Estimates for ideal, clean interfaces

Compound & Theory & Remark & Result \\
\hline
lanthanum(001) on lithium chloride (001) (rock salt type) & surrogate r2SCAN+rVV10 & this method failed a lab check: a work of adhesion's change between two substrates & interfacial cleavage energy 0.3 J/m² \\
orthorhombic dicesium trisulfide (110) with a tetragonal hafnium dihydride (101) overlayer & surrogate r2SCAN+rVV10 & this method failed a lab check: work of separation & work of separation (WoS) 0.4 J/m² \\